# Approximate values from a learned model for possibly hypothetical materials (not simulated directly)

[ML-r²SCAN shifted to the HSE06 gap] ordered K1.5Na0.5GeO4 [#164]: ordinary-ray index of refraction at a wavelength of 589 nm = 1.61
[ML-r²SCAN shifted to the HSE06 gap] Zn2SnSiAs4 [I-4]: ordinary-ray index of refraction at a wavelength of 589 nm = 4.09
[ML-r²SCAN shifted to the HSE06 gap] Pr4O8AsBr [#84]: ordinary-ray index of refraction at a wavelength of 589 nm = 1.96
[ML-r²SCAN+rVV10 shifted to the HSE06 gap] InRb2NaCl6 [#146]: ordinary-ray index of refraction at a wavelength of 589 nm = 1.69
[ML-r²SCAN+U+rVV10 shifted to the HSE06 gap] Tl3Sb2Br9 [P63/mmc]: ordinary-ray index of refraction at a wavelength of 589 nm = 2.49
[ML-r²SCAN shifted to the HSE06 gap] AlAcH6 [#166]: ordinary-ray index of refraction at a wavelength of 589 nm = 2.26
[ML-r²SCAN shifted to the HSE06 gap] Cs2GeW3O12 [R-3m]: ordinary-ray index of refraction at a wavelength of 589 nm = 2.20
[ML-r²SCAN+U shifted to the HSE06 gap] Fe2Ra2BaO8 [#166]: ordinary-ray index of refraction at a wavelength of 589 nm = 2.39